Properties predicted by machine learning for real and hypothetical materials (not simulated directly):

We ran ML-DFT (r2SCAN) on In2 N3 Y1 in Cmc2_1, No. 36 (remark: without LO-TO splitting) and found that its ω_max(Γ) is 622 cm-1.